These calculated values have been blurred a little, so none is exact

crystal & symmetry & system & method & remark & result \\
\hline
monoclinic HfO2 & P21/c & C on O's site next to Sr on Hf's site & approximate HSE06 & C_O–Sr_Hf(+4) may not be converged & (4+/2+) thermodynamic transition level above the valence band edge 2.23 eV \\
4H-silicon carbide & P63mc, #186 & substitutional Be on the Si site next to substitutional F on the C site & approximate HSE06 & - & binding energy of the complex (Be(Si)²⁻ + F(C)⁺ -> (Be(Si)–F(C))⁻, energy cost of separating the pair) 2.28 eV \\
alpha-quartz SiO2 & P3221 & P on Si's site next to Zr on Si's site & approximate HSE06 & - & binding energy of the complex (P(Si)⁺ + Zr(Si)⁰ -> (P(Si)–Zr(Si))⁺, energy cost of separating the pair) 0.98 eV \\
GaAs (gallium arsenide) & - & diffusion of the Fe(Ga)-V(Ga) complex, triply negative, unpaired electrons: 5 & approximate r2SCAN & - & migration energy (E_m) for three-dimensional transport 1.79 eV \\